{"compound": "Pt3Zn/c-BN(001) interface", "method": "ML-r²SCAN", "interface energy [J/m²]": 4.30}